| Compound | Symmetry | Theory | Electronic part of the polarisability (αel) [Å³ per formula unit] |
|---|---|---|---|
| VMn7Si16O40 | P1, #1 | ML-HSE06 | 42.9 |
| InAl2N3 | Cmc21 | ML-r2SCAN | 9.8 |
| Mn2Al2O7 | Fd-3m | ML-HSE06 | 13.5 |
| aluminum indium gallium fluoride AlIn4Ga3F24 | R-3, #148 | ML-HSE06 | 25.4 |
| MgAs2S4 | P42/mbc, #135 | ML-r2SCAN | 24.5 |
| Cd2HgTeS2 | Cmc21, #36 | ML-HSE06 | 26.8 |
| ZnInYS4 | Imma | ML-r2SCAN and PBEsol+U | 25.0 |
| cesium potassium chromium bromide Cs2KCrBr6 | Fm-3m, #225 | ML-HSE06 | 33.6 |
| rubidium sodium manganese fluoride Rb2NaMnF6 | C2/m, #12 | ML-HSE06 | 9.8 |
| titanium aluminum indium oxide Ti4AlIn3O14 | C2/m, #12 | ML-r2SCAN | 33.7 |
| Ga31SbO48 | P1 | ML-HSE06 | 43.9 |
| ScNa6KGe3Se9 | P-1, #2 | ML-r2SCAN+rVV10 and HSE06 | 58.2 |
| Zn2Cd2TeSe3 | C2, #5 | ML-r2SCAN and r2SCAN+rVV10 | 33.0 |
| calcium zinc fluoride Ca3ZnF8 | Pbcn, #60 | ML-r2SCAN | 10.9 |
| KSc3S2O14H6 | R-3m, #166 | ML-HSE06 | 25.0 |
| Sn4SrBa7Se12S4 | Fmm2, #42 | ML-r2SCAN and r2SCAN+rVV10 | 85 |
| LiKN2H4Te2O6 | P21, #4 | ML-HSE06 | 18.6 |
| magnesium zinc cadmium selenide Mg3Zn3Cd2Se8 | Imm2, #44 | ML-r2SCAN and r2SCAN+rVV10 | 53.1 |
| Mg2Ge3O8 | C2/m | ML-HSE06 | 13.6 |
| C16H12CoN2O4 | P-1, #2 | ML-HSE06 | 32.3 |
| CuSbS3 | R-3, #148 | ML-HSE06 | 18.1 |
| Mg2Mn7Zn14SiSn8O48 | P63/mmc, #194 | ML-r2SCAN+U and HSE06 | 51.7 |
| lead manganese titanium oxide Pb3Mn2TiO9 | F-43m, #216 | ML-HSE06 | 32.4 |
| Y4H4Se3O | R-3m, #166 | ML-r2SCAN | 28.3 |